NaTa(BO3)2 (space group R-3, no. 148) | ML-r2SCAN (remark: without LO-TO splitting) | top zone-centre optical mode: 1328 1/cm